A fitted model's guesses for possibly hypothetical materials

With ML-r2SCAN meta-GGA, we obtain for MnZn7Ag2Pt3 in F222 a reflectance (633 nm) of 65.7 %.